Estimates, from a fitted model

ML-estimated thermal conductivity [W/(m K)]:
Li$_3$In$_2$GaSe$_6$ is 2.93
Si$_3$SeP$_4$ is 7.2
Cs$_4$ZrSn$_2$WO$_9$ is 0.88
tetragonal BeSnN$_2$ (#122) is 24.8
In$_{0.87}$Cr$_{0.13}$N is 14.4
CaGa2SiSe6 is 0.79
triclinic NaFeGe$_3$O$_8$ (#2) is 3.39
VTe$_{0.9}$Sb$_{0.1}$ is 2.49
Li$_2$TiCd$_2$GeO$_7$ is 1.78
SrMg(SiO$_3$)$_2$ is 4.24
Na3Ba2Sr4Er3F24 is 1.91
Cs$_2$PbO$_2$ is 0.78
S$_3$ZnZr is 1.84
Ag$_2$TiCl$_6$ is 0.475
CeTlS$_2$ is 1.17
Cu$_3$NbS$_{3.78}$Se$_{0.22}$ is 3.43
Ca$_{1.004}$Mg$_{0.982}$Fe$_{0.011}$Mn$_{0.003}$C$_{1.98}$N$_{0.02}$O$_6$ is 6.1
Sr3Sm2In3Co12As10 is 7.2
ZnS$_{0.02}$O$_{0.98}$ is 25.0
FeSF is 4.47
cubic Co$_{0.6}$GeRh$_{0.4}$ (#198) is 2.13
Cr$_{12}$BaO$_{20}$ is 6.9
ordered K$_{0.5}$Cs$_{1.5}$Se is 0.68
Lu$_2$Zr$_2$S$_{6.79}$O$_{0.21}$ is 1.15
Ba$_3$SrPb$_2$O$_6$ is 0.91
CuCr$_{1.72}$Sn$_{0.28}$S$_4$ is 1.88
KNa$_2$I$_3$ is 1.10
In$_2$Si$_2$GeH$_6$Se$_2$ is 1.51
Yb1.74Sc0.26Si2O7 is 4.07
HgS$_2$ is 1.50
CeCo4Sb12 (Im-3) is 2.95
WSe$_{1.57}$Te$_{0.43}$ is 15.5